Properties predicted by machine learning for possibly hypothetical materials (not first-principles results)

formula, space group, case, method, phononic part of the thermal conductivity [W/m·K]
caesium triborate, C2/c, T = 300 K, ML-r2SCAN meta-GGA, 2.78
NaLa(CO₃)₂, Pmc2₁, T = 300 K, ML-r2SCAN meta-GGA, 1.78
EuCd₂Cu₃BCl₂O₇, P1̄, T = 300 K, ML-r2SCAN meta-GGA, 1.46
MgNi3(CO3)4, R32, at 300 K, ML-r2SCAN+U, 6.8
Al2AsP, I-42d, at 300 K, ML-r2SCAN+rVV10, 53
LaCuCdS₃, P2₁/m, T = 300 K, ML-r2SCAN meta-GGA, 1.50
Rb4NaCuO3, C2/m, at 300 K, ML-r2SCAN+U, 0.94
ZnFeGaO₄, R3m, T = 300 K, ML-r2SCAN meta-GGA, 22.0
BaMo(SO₄)₂, P2₁/c, T = 300 K, ML-r2SCAN+U, 1.10
AuGaSe₂, P4₂/m, T = 300 K, ML-r2SCAN+rVV10, 2.24
Ba₃SbP, Cmmm, T = 300 K, ML-r2SCAN+rVV10, 0.82
ordered Rb₀.₅Li₀.₅NO₃, Pc, T = 300 K, ML-r2SCAN meta-GGA, 0.68
LiAgBeSiS4, Pc, at 300 K, ML-r2SCAN meta-GGA, 2.82
Ba₂₀Ge₃Bi₄As₁₄, P1, T = 300 K, ML-r2SCAN+rVV10, 0.74
ZnGa₄Sb₄S, P6₃/mmc, T = 300 K, ML-r2SCAN meta-GGA, 6.5
Li₈HfSb₄, Fd3̄m, T = 300 K, ML-r2SCAN+rVV10, 1.94